Neural-network predictions for materials that may not exist

When a (010)-oriented surface of Mo3B2 (No. 65) is calculated with ML-r²SCAN, the E_surf is 3.19 J m⁻².
We ran ML-r2SCAN+rVV10 with HSE06 band edges on TiTc(100) (Pm-3m) on top of TiS3(001) (P21/m) (remark: this method failed a lab check) and found that its electron injection barrier is -0.01 eV.
We ran ML-r²SCAN on CaHf2B5 (No. 166) and found that its E_form is -0.80 eV atom⁻¹.
We ran ML-r²SCAN on a (111)-oriented surface of Cd16Mg16OTe31 (No. 35) and found that its E_surf is 0.35 J m⁻².
We ran ML-HSE06 on SnVO4 (No. 31) and found that its ε∞ is 5.09.
When C16H20O3 (No. 2) is calculated with ML-r²SCAN, the ε∞ is 2.70.
When KAgHfTe2S (No. 62) is calculated with ML-r2SCANh, the ε∞ is 7.80.
We ran ML-r2SCAN+rVV10 with HSE06 band edges on magnesium at the calcium position in Li4Ca3P4 (No. 71) (growth conditions giving the lowest defect formation energy) (remark: further charges may be stable) and found that its formation energy (EF = Eg/2) is 0.57 eV.